Estimates, from a fitted model

ML-estimated band-gap energy [electronvolts]:
Zn6S5Cl0.8Br1.2: 3.00
BaMn2S3: 2.38
IrO14Sr8Tl2: 1.10
Ba0.97Sr0.03S: 3.77
SiGe0.01C0.99: 2.82
Na2Mo0.9W0.1O4: 4.56
Sr0.9Ba0.1HgO2: 3.30
YCdAs: 0.79
CeEuO3 (Pnma, no. 62): 2.96
Cs2GeBrCl5 (Fm-3m): 3.49
N9S2Sr3Te: 3.14
TbFe0.95Co0.05O3 (Pnma, no. 62): 2.00
Cu2ZnSn0.4Ge0.6S4: 1.84
Hg2C1.88Au0.12S3I4: 2.07
MnGa4NiO8: 3.40
CCl2: 5.47
Ba3Ta2Te4.8S3.2: 0.89
KAg2BiS3: 1.55
Ba3DyNb3O12: 4.03
Cd3AsBr3 (Pnma, no. 62): 2.14
Cu1.6Co0.0125Zn1.2375Ge0.98Te4: 0.77
NaAsPdS4: 1.66
Rb3Bi2H9: 2.27
Sr8Hf2Se13: 1.80